Task: estimate the ML-DFT-r2SCAN result for amorphous Sn53Sb47 oxide (remark: a learned potential made the glass).
Answer: static relative permittivity 14.6